# A fitted model's guesses for possibly hypothetical materials (not simulated directly)

tetragonal Sc2Cs2Sb2S (I4/mmm, tetragonal)
functional: ML-DFT-HSE06
estimated E_g: 0.00 eV

orthorhombic Sc2CaO4 (Pnma, orthorhombic)
functional: an ML model of an optimally tuned hybrid
estimated E_g: 6.18 eV

TlInAs4S8I2 (P21/m)
functional: ML-DFT-HSE06
estimated E_g: 1.88 eV

orthorhombic Ta3Ga3Pb2Sr4O18 (Imm2, orthorhombic)
functional: ML-DFT-HSE06
estimated E_g: 4.63 eV

NaHfOBr3 (Cmmm)
functional: an ML model of an optimally tuned hybrid with spin-orbit coupling
estimated E_g: 5.36 eV

monoclinic N16H14S2 (P21, monoclinic)
functional: ML-DFT-HSE06
estimated E_g: 4.88 eV

tetragonal Cu3PTe4 (P4/mmm, tetragonal)
functional: ML-DFT-HSE06
estimated E_g: 0.00 eV

rhombohedral Ni2CuSbO6 (R3, rhombohedral)
functional: ML-DFT-HSE06
estimated E_g: 1.64 eV